Formula, Theory, Remark, Electron barrier from the first layer into the second [eV]
"junction between Ag0.5Na0.5NbO3 and SrTi0.5Sn0.5O3, coherently strained to (001)-oriented BaTiO3", an ML model of a dielectric-dependent hybrid+SOC, this method failed a lab check, 1.64
"junction between SrTi0.75Zr0.25O3 and lanthanum scandate, coherently strained to (001)-oriented NdGaO3", an ML model of a dielectric-dependent hybrid+SOC, this method failed a lab check, 2.55
"junction between sodium niobate and LaIn0.5Ga0.5O3, coherently strained to (001)-oriented SrTiO3", an ML model of a dielectric-dependent hybrid+SOC, this method failed a lab check, 2.18
"junction between β-Al0.75In0.5Ga0.75O3 and β-Al0.25In0.25Ga1.5O3, coherently strained to (−201)-oriented β-Al1.5In0.5O3", an ML model of a dielectric-dependent hybrid+SOC, this method failed a lab check, -0.11
"junction between BaTi0.5Sn0.5O3 and Na0.5K0.5SbO3, coherently strained to (001)-oriented SrTiO3", an ML model of a dielectric-dependent hybrid+SOC, this method failed a lab check, -3.15
Ba0.5Ca0.5Hf0.25Sn0.75O3/SrSn0.25Ti0.75O3 on SrZr0.5Hf0.5O3(001), an ML model of a dielectric-dependent hybrid+SOC, this method failed a lab check, -0.61
"junction between potassium niobate and BiLuS3, coherently strained to (001)-oriented LaScO3", an ML model of a dielectric-dependent hybrid+SOC, this method failed a lab check, 1.01
"junction between calcium stannate and calcium hafnate, coherently strained to (001)-oriented Sr0.5Pb0.5Hf0.75Ti0.25O3", an ML model of a dielectric-dependent hybrid+SOC, this method failed a lab check, 2.33
"junction between NaSb0.75Ta0.25O3 and silver niobate, coherently strained to (001)-oriented PrScO3", an ML model of a dielectric-dependent hybrid+SOC, this method failed a lab check, -0.14
BiInO3/NaNbO3 on SrTiO3(001), an ML model of a dielectric-dependent hybrid+SOC, this method failed a lab check, -1.02
"junction between PbTi0.5Sn0.5O3 and strontium stannate, coherently strained to (001)-oriented KNbO3", an ML model of a dielectric-dependent hybrid+SOC, this method failed a lab check, -0.09
"junction between silver niobate and Ba0.5Pb0.5Hf0.75Sn0.25O3, coherently strained to (001)-oriented SrSnO3", an ML model of a dielectric-dependent hybrid+SOC, this method failed a lab check, 1.74
"junction between PbHf0.5Zr0.5O3 and Sr0.5Ba0.5HfO3, coherently strained to (001)-oriented BaSnO3", an ML model of a dielectric-dependent hybrid+SOC, this method failed a lab check, 1.42
Ba0.5Sr0.5TiO3/AgTaO3 on SrSnO3(001), an ML model of a dielectric-dependent hybrid+SOC, this method failed a lab check, 0.29
β-In0.5Ga1.5O3/β-Ga2O3 on β-Ga2O3(010), an ML model of a dielectric-dependent hybrid+SOC, this method failed a lab check, 0.50
"junction between PbTi0.5Sn0.5O3 and strontium hafnate, coherently strained to (001)-oriented LaInO3", an ML model of a dielectric-dependent hybrid+SOC, this method failed a lab check, 2.20
"junction between β-Al1.25In0.25Ga0.5O3 and β-Sc2O3, coherently strained to (010)-oriented β-Ga2O3", an ML model of a dielectric-dependent hybrid+SOC, this method failed a lab check, 0.61
"junction between Pb0.5Sr0.5SnO3 and LaSc0.75Al0.25O3, coherently strained to (001)-oriented BaSn0.5Ge0.5O3", an ML model of a dielectric-dependent hybrid+SOC, this method failed a lab check, 2.45
"junction between β-Ga0.75Al1.25O3 and β-Ga0.5Al1.5O3, coherently strained to (001)-oriented β-Al1.25In0.5Ga0.25O3", an ML model of a dielectric-dependent hybrid+SOC, this method failed a lab check, 0.16
LaGaO3/SrSn0.5Ge0.5O3 on SrTiO3(001), an ML model of a dielectric-dependent hybrid+SOC, this method failed a lab check, -2.52
Sr0.5Pb0.5TiO3/K0.5Na0.5NbO3 on AgTaO3(001), an ML model of a dielectric-dependent hybrid+SOC, this method failed a lab check, -0.57
"junction between La0.5Bi0.5Al0.25In0.75O3 and potassium niobate, coherently strained to (001)-oriented KTaO3", an ML model of a dielectric-dependent hybrid+SOC, this method failed a lab check, -1.74
"junction between Pb0.5Sr0.5HfO3 and NaSb0.5Ta0.5O3, coherently strained to (001)-oriented SrTiO3", an ML model of a dielectric-dependent hybrid+SOC, this method failed a lab check, -0.07
Sr0.5Pb0.5Zr0.25Hf0.75O3/LaInO3 on LaSc0.5In0.5O3(001), an ML model of a dielectric-dependent hybrid+SOC, this method failed a lab check, 0.05
"junction between β-Al0.75In0.5Ga0.75O3 and β-In0.5Al1.5O3, coherently strained to (010)-oriented β-Al0.5In0.5GaO3", an ML model of a dielectric-dependent hybrid+SOC, this method failed a lab check, 0.79
PbTiO3/PbSnO3 on PrScO3(001), an ML model of a dielectric-dependent hybrid+SOC, this method failed a lab check, 0.23
KTa0.75Nb0.25O3/SrZr0.75Hf0.25O3 on Sr0.5Pb0.5SnO3(001), an ML model of a dielectric-dependent hybrid+SOC, this method failed a lab check, 2.20
"junction between KSb0.25Ta0.75O3 and Bi0.5La0.5InO3, coherently strained to (001)-oriented SrTiO3", an ML model of a dielectric-dependent hybrid+SOC, this method failed a lab check, 0.95
Sr0.5Pb0.5HfO3/LaGaO3 on GdScO3(001), an ML model of a dielectric-dependent hybrid+SOC, this method failed a lab check, 0.71
"junction between β-Ga2O3 and β-Al0.25In0.5Ga1.25O3, coherently strained to (001)-oriented β-Ga2O3", an ML model of a dielectric-dependent hybrid+SOC, this method failed a lab check, -0.20
"junction between K0.5Na0.5Ta0.75Sb0.25O3 and silver niobate, coherently strained to (001)-oriented KTa0.5Nb0.5O3", an ML model of a dielectric-dependent hybrid+SOC, this method failed a lab check, -0.87
β-In0.5Ga1.5O3/β-Ga2O3 on β-Al1.25In0.5Ga0.25O3(010), an ML model of a dielectric-dependent hybrid+SOC, this method failed a lab check, 0.47